{"formula": "tetragonal MnAl(201)/orthorhombic MgTe2O5(010) Schottky contact", "xc": "ML-r²SCAN+rVV10 with HSE06 band edges", "remark": "this method failed a lab check", "Φ_Bp [eV]": 1.63}
{"formula": "tetragonal TiAl3(112)/monoclinic GaTe(20-1) Schottky contact", "xc": "ML-r²SCAN+rVV10 with HSE06 band edges", "remark": "this method failed a lab check", "Φ_Bp [eV]": 0.82}
{"formula": "hexagonal Ti(0001)/delafossite CuCrO2(11-20) Schottky contact", "xc": "ML-r²SCAN+rVV10 with HSE06 band edges", "remark": "this method failed a lab check", "Φ_Bp [eV]": 1.88}
{"formula": "cubic La(100)/KCdF3(100) [Pm-3m] Schottky contact", "xc": "ML-r²SCAN+rVV10 with HSE06 band edges", "remark": "this method failed a lab check", "Φ_Bp [eV]": 5.06}
{"formula": "cubic TiN(100)/rhombohedral CuAlO2(01-12) Schottky contact", "xc": "ML-r²SCAN+rVV10 with HSE06 band edges", "remark": "this method failed a lab check", "Φ_Bp [eV]": 2.56}
{"formula": "fcc Pt(111)/rhombohedral Ga3PO7(11-20) Schottky contact", "xc": "ML-r²SCAN+rVV10 with HSE06 band edges", "remark": "this method failed a lab check", "Φ_Bp [eV]": 3.00}
{"formula": "hexagonal Mg(0001)/cubic SrTiO3(100) Schottky contact", "xc": "ML-r²SCAN+rVV10 with HSE06 band edges", "remark": "this method failed a lab check", "Φ_Bp [eV]": 3.25}
{"formula": "P63/mmc Ti2AlC(0001) on P-3m1 TiS2(0001)", "xc": "ML-r²SCAN+rVV10 with HSE06 band edges", "remark": "this method failed a lab check", "Φ_Bp [eV]": 0.40}
{"formula": "bcc Cs(110)/cubic ZnGa2O4(110) Schottky contact", "xc": "ML-r²SCAN+rVV10 with HSE06 band edges", "remark": "this method failed a lab check", "Φ_Bp [eV]": 4.18}
{"formula": "Cmcm ZrSi2(001) on Fm-3m SrCl2(111)", "xc": "ML-r²SCAN+rVV10 with HSE06 band edges", "remark": "this method failed a lab check", "Φ_Bp [eV]": 4.09}
{"formula": "hexagonal Cd(0001)/cubic GaSb(110) Schottky contact", "xc": "ML-r²SCAN+rVV10 with HSE06 band edges", "remark": "this method failed a lab check", "Φ_Bp [eV]": 0.06}
{"formula": "tetragonal BaNb7O9(001)/monoclinic Zn2V2O7(110) Schottky contact", "xc": "ML-r²SCAN+rVV10 with HSE06 band edges", "remark": "this method failed a lab check", "Φ_Bp [eV]": 3.15}
{"formula": "cubic V3Sb(100)/zinc-blende BeTe(110) Schottky contact", "xc": "ML-r²SCAN+rVV10 with HSE06 band edges", "remark": "this method failed a lab check", "Φ_Bp [eV]": 1.08}
{"formula": "P-62m Pd2Si(11-21) on F-43m NbFeSb(110)", "xc": "ML-r²SCAN+rVV10 with HSE06 band edges", "remark": "this method failed a lab check", "Φ_Bp [eV]": 0.74}
{"formula": "L10 NbIr(101)/orthorhombic NaAlF4(010) Schottky contact", "xc": "ML-r²SCAN+rVV10 with HSE06 band edges", "remark": "this method failed a lab check", "Φ_Bp [eV]": 7.06}
{"formula": "I41/amd Sn(110) on Fm-3m Li3Sb(110)", "xc": "ML-r²SCAN+rVV10 with HSE06 band edges", "remark": "this method failed a lab check", "Φ_Bp [eV]": 0.42}
{"formula": "hexagonal Ti(10-10)/monoclinic LaTaO4(011) Schottky contact", "xc": "ML-r²SCAN+rVV10 with HSE06 band edges", "remark": "this method failed a lab check", "Φ_Bp [eV]": 4.58}
{"formula": "monoclinic HfTe3(001)/zinc-blende ZnTe(100) Schottky contact", "xc": "ML-r²SCAN+rVV10 with HSE06 band edges", "remark": "this method failed a lab check", "Φ_Bp [eV]": -0.13}
{"formula": "L12 ScRh3(110)/M'-GdTaO4(11-1) Schottky contact, coincidence cell 4", "xc": "ML-r²SCAN+rVV10 with HSE06 band edges", "remark": "this method failed a lab check; 4f levels left out", "Φ_Bp [eV]": 4.01}
{"formula": "cubic ZrN(100)/cubic Sc2O3(100) Schottky contact", "xc": "ML-r²SCAN+rVV10 with HSE06 band edges", "remark": "this method failed a lab check", "Φ_Bp [eV]": 4.60}
{"formula": "fcc Al(110)/cubic PbTe(100) Schottky contact", "xc": "ML-r²SCAN+rVV10 with HSE06 band edges", "remark": "this method failed a lab check", "Φ_Bp [eV]": 0.77}
{"formula": "Fm-3m ZrC(100) on C2/m GaTe(20-1)", "xc": "ML-r²SCAN+rVV10 with HSE06 band edges", "remark": "this method failed a lab check", "Φ_Bp [eV]": 0.96}
{"formula": "hexagonal PdTe(10-10)/Ruddlesden-Popper Ca3Ti2O7(100) Schottky contact", "xc": "ML-r²SCAN+rVV10 with HSE06 band edges", "remark": "this method failed a lab check", "Φ_Bp [eV]": 2.04}
{"formula": "tetragonal Nb3B2(100)/cubic C(100) Schottky contact", "xc": "ML-r²SCAN+rVV10 with HSE06 band edges", "remark": "this method failed a lab check", "Φ_Bp [eV]": 1.32}